Read every value below as a machine-learned estimate of what the stated method would give, not as a calculation or measurement. Some random noise has been added.

Within the ML-r2SCAN approximation, the minimum segregation energy (interface minus semiconductor interior, at the most favourable site) for an extra Pt atom between lattice sites at the interface that SiGe(001) forms with Yb3Si5 (remark: an idealized interface) takes the value -4.21 eV.
The segregation energy per dopant atom obtained with ML-r2SCAN for the Al_i defect at the junction of Er2Pt and SiGe(110) (remark: an idealized interface) is about -3.0 eV.
Evaluating the minimum segregation energy (interface minus semiconductor interior, at the most favourable site) for interstitial Co at the interface of Ge(001) with an overlayer of amorphous TiZrO4 (remark: an idealized interface; a learned potential made the glass) with ML-r2SCAN gives about -0.7 eV.
What does ML-r2SCAN give for the best-site segregation energy (interface minus semiconductor interior) of an interstitial Ta atom at the buried interface of Ca2In-covered Ge(110) (remark: an idealized interface)? -1.6 eV.
In the case of the PdSi/SiGe(110) interface with one H atom in an interstitial position (remark: an idealized interface), the segregation energy (negative when the best interface site is more stable than a site inside the semiconductor) from ML-r2SCAN is -0.9 eV.
